Surrogate-model predictions

Compound	Space group	Case	Theory	Remark	Result
2H-WSe2	-	Sn-on-W substitution as a nearest neighbour of the Li_W substitutional defect	surrogate HSE06	-	pair binding energy (Li_W(0) + Sn_W(-1) → Li_W–Sn_W(-1)) 1.04 eV
wurtzite AlN	-	missing Al atom next to a N_i interstitial	ML-HSE06	shallow levels aren't counted	-2/-3 level, VBM-referenced 4.39 eV
MgO	-	C on interstitial sites [-2], rock-salt	surrogate HSE06	-	migration barrier 2.28 eV
zinc-blende CdTe	F-43m	nearest-neighbour configuration of the Cl-on-Te substitution and the Hf_Cd substitutional defect	ML-predicted HSE06	-	binding energy (positive if they attract) (between neutral defects) 0.44 eV
α-Al2O3	-	Ga at a site normally held by Al immediately neighbouring La at a site normally held by Al	ML-HSE06	-	binding energy of the pair in charge state -2 0.45 eV
orthorhombic Si2N2O	-	complex of Cd in place of one Si atom and substitutional P on the Si sublattice	ML-estimated HSE06	shallow levels aren't counted	ε(-1/-3) measured down from the conduction band edge 0.77 eV
YF3	-	+3 state of diffusing N interstitials, orthorhombic	ML-estimated r2SCAN	-	diffusion barrier 0.91 eV
hexagonal La2O3	-	nearest-neighbor pair of an extra, interstitial Li atom and a Mg atom occupying a La site	ML-predicted HSE06	-	complex binding energy, Mg_La(-1) + Li_i(0) → Mg_La–Li_i(-1) 0.49 eV
zinc-blende InP	-	Zn replacing an In atom beside Lu replacing an In atom	estimated HSE06	-	pair binding energy at total charge -1 0.01 eV
low quartz (SiO2)	-	hydrogen interstitial paired with interstitial potassium	ML-estimated HSE06	-	binding energy evaluated at the valence band's top -0.99 eV
4H-SiC	-	F on C's site next to K on C's site	ML-predicted HSE06	-	neutral complex dissociation energy 4.74 eV
C	Fd-3m	1NN complex of the As_C substitutional defect with the Sc_C substitutional defect	ML-HSE06	-	neutral complex dissociation energy 3.84 eV